Surrogate-model predictions

Q: What does ML-predicted HSE06 give for P at a Ge site next to a Li atom at an interstitial site in zinc-blende SiGe (an ordered alloy)?
A: The binding energy of the +2 complex is -0.43 eV.

Task: estimate the ML-estimated HSE06 result for As on Ge's site next to interstitial Li in germanium.
Answer: energy lowering upon pairing, As_Ge(+1) + Li_i(+1) + 2 e⁻ → As_Ge–Li_i(0) 0.05 eV

Task: estimate the surrogate HSE06 result for Ta replacing a Hf atom next to an extra, interstitial Fe atom in HfZrO4 in Pc (an ordered alloy).
Answer: pair binding energy at total charge +2 -0.02 eV

Task: estimate the estimated HSE06 result for Ag on Hf's site next to interstitial Li in monoclinic HfO2.
Answer: complex binding energy for total charge +2 0.2 eV

Task: estimate the ML-HSE06 result for Li at an interstitial site with N substituting for C as its nearest neighbour in 4H-SiC.
Answer: binding energy in the neutral charge state 1.25 eV

Q: What does ML-HSE06 give for the Na_Mg-S_O complex in rock-salt MgO?
A: The pair binding energy (Na_Mg(0) + S_O(+3) → Na_Mg–S_O(+3)) is 2.29 eV.

Q: What does estimated HSE06 give for arsenic substituting for gallium paired with yttrium in place of one gallium atom in zinc-blende GaAs?
A: The complex binding energy with E_F at the valence band's top is 0.1 eV.

Q: What does ML-estimated HSE06 give for a complex of Ga substituting for S and a Fe_i interstitial in 2H-MoS2 in P63/mmc?
A: The binding energy (positive if they attract) (Ga_S(0) + Fe_i(+2) → Ga_S–Fe_i(+2)) is 0.79 eV.

Q: What does ML-predicted HSE06 give for K on Ga's site next to interstitial F in β-Ga2O3?
A: The Fermi-level-dependent binding energy at the conduction band's bottom is 0.11 eV.

Task: estimate the estimated HSE06 result for Hf replacing an Al atom next to a C atom at an interstitial site in wurtzite AlN.
Answer: binding energy (positive if they attract) (Hf_Al(+1) + C_i(+4) → Hf_Al–C_i(+5)) -2.1 eV

Q: What does ML-HSE06 give for the Cu interstitial adjacent to Fe at an interstitial site in silicon?
A: The binding energy for all-neutral constituents is 0.42 eV.

Q: What does ML-HSE06 give for the V_Ga-N_i pair in wurtzite GaN?
A: The binding energy (positive if they attract) (v_Ga(+1) + N_i(+1) → v_Ga–N_i(+2)) is 3.9 eV.

Q: What does ML-predicted HSE06 give for the nearest-neighbour pair of N on the O sublattice and Ga substituting for Al in alpha-Al2O3?
A: The binding energy (attraction positive) for Ga_Al(0) + N_O(+4) → Ga_Al–N_O(+4) is 0.16 eV.

Task: estimate the ML-predicted HSE06 result for Fe substituting for W paired with interstitial Cl in 2H-WS2 in P63/mmc.
Answer: reaction energy gain for Fe_W(-2) + Cl_i(+1) → Fe_W–Cl_i(-1) 1.62 eV

Q: What does surrogate HSE06 give for one Al atom in place of a host W atom and Cu at an interstitial site side by side in 2H-WSe2 in P63/mmc?
A: The binding energy (positive if they attract) (Al_W(-3) + Cu_i(+1) → Al_W–Cu_i(-2)) is 1.4 eV.

Q: What does ML-predicted HSE06 give for C on N's site next to Li on B's site in bulk hexagonal BN?
A: The defect-pair binding energy for C_N(-1) + Li_B(-1) → C_N–Li_B(-2) is 0 eV.

Q: What does ML-predicted HSE06 give for the first-neighbour pair formed by the Al_Sn substitutional defect and Lu occupying one Sn site in litharge-type SnO?
A: The binding energy at E_F = the valence band's top is 0.37 eV.

Q: What does ML-estimated HSE06 give for Li on Cu's site next to interstitial C in cuprite (Cu2O)?
A: The binding energy (positive if they attract) (Li_Cu(0) + C_i(+2) → Li_Cu–C_i(+2)) is 0.63 eV.

Task: estimate the ML-HSE06 result for a vacancy on the Si site beside a Ga_Hf substitution in hafnon, HfSiO4.
Answer: fixed-charge binding energy for Ga_Hf(+1) + v_Si(0) → Ga_Hf–v_Si(+1) 1.5 eV

Q: What does ML-HSE06 give for the As_Ca-La_Ca complex in fluorite CaF2?
A: The binding energy for As_Ca(-3) + La_Ca(0) → As_Ca–La_Ca(-3) is 1.39 eV.

Q: What does ML-estimated HSE06 give for Re substituting for Si in the first coordination shell of a vacant Si site in β-Si3N4?
A: The pair binding energy at total charge -4 is 1.06 eV.

Task: estimate the ML-estimated HSE06 result for a nearest-neighbor pair of interstitial chlorine and a vacancy on the oxygen site in zircon (ZrSiO4).
Answer: binding energy at E_F = the valence band's top -0.06 eV

Q: What does ML-HSE06 give for a Sn_In substitution paired with an In_i interstitial in bixbyite In2O3?
A: The binding energy (positive if they attract) (between neutral defects) is -0.21 eV.

Task: estimate the estimated HSE06 result for a Fe_Si substitution paired with a zinc atom occupying a silicon site in sinoite (Si2N2O).
Answer: binding energy when E_F lies at the valence band's top 0.54 eV

Q: What does ML-estimated HSE06 give for the nearest-neighbour pair of an interstitial C atom and Mn at an interstitial site in zinc-blende InP?
A: The binding energy when E_F lies at the conduction band's bottom is 1.32 eV.

Task: estimate the ML-HSE06 result for a nearest-neighbor pair of a P atom occupying a C site and Na on the C site in diamond (C).
Answer: defect-pair binding energy for Na_C(-2) + P_C(+1) → Na_C–P_C(-1) 2.98 eV

Q: What does surrogate HSE06 give for one Br atom in place of a host O atom adjacent to one N atom in place of a host O atom in rhombohedral LaAlO3?
A: The reaction energy gain for Br_O(+1) + N_O(0) → Br_O–N_O(+1) is 0.3 eV.

Task: estimate the ML-HSE06 result for the Be interstitial and substitutional La on the Zr site side by side in monoclinic ZrO2.
Answer: binding energy at E_F = the host's own trapped hole's level -0.03 eV

Q: What does ML-estimated HSE06 give for one Ag atom in place of a host B atom and Te on the As sublattice on neighbouring sites in zinc-blende BAs?
A: The energy gain upon Ag_B(0) + Te_As(+1) → Ag_B–Te_As(+1) is 0.5 eV.

Task: estimate the ML-HSE06 result for Al at a Sc site next to Re replacing a Sc atom in cubic Sc2O3 in Ia-3.
Answer: neutral binding energy 0.15 eV

Task: estimate the ML-HSE06 result for an interstitial Si atom and C at a site normally held by O side by side in α-quartz SiO2 in P3221.
Answer: complex binding energy, C_O(0) + Si_i(+2) → C_O–Si_i(+2) 3.1 eV

Task: estimate the ML-estimated HSE06 result for the As_Ga substitutional defect as a nearest neighbour of one Be atom in an interstitial position in zinc-blende GaSb.
Answer: binding energy associated with As_Ga(0) + Be_i(+2) → As_Ga–Be_i(+2) 0.61 eV